# Surrogate-model predictions for possibly hypothetical materials (not simulated directly)

ML-r2SCAN+U run on FeLaMn2O9Sr2 (P-3c1) finished: modulus of rigidity = 101 GPa
an ML model of the study of a defect (r2SCAN, against HSE06's band edges) run on AlIn3S6 (I41/amd), chromium-for-indium substitution (remark: further charges may be stable) finished: defect formation energy (DFE) with E_F at the center of the band gap, under defect-favoring growth conditions = 0.65 eV
ML-DFT (r2SCAN) run on Zr-Cu glass (39 at.% Cu, balance Zr) (remark: a learned potential made the glass) finished: E_form = -0.02 eV/atom
ML-DFT (r2SCAN) run on crystalline Ti3Pt gate on amorphous HfO2 (remark: a learned potential made the glass; this method failed a lab check) finished: effective work function = 3.71 eV